Estimates for ideal, clean interfaces

Q: What does ML-r²SCAN+rVV10 give for KI(110) [Fm-3m] on ScF3(110) [Pm-3m]?
A: The separation work is 0.6 J/m².

Q: What does ML-r²SCAN+rVV10 give for Fe3Al2Si4(010) [Cmcm] on ZrIr3(111) [Pm-3m]?
A: The separation work is 4 J/m².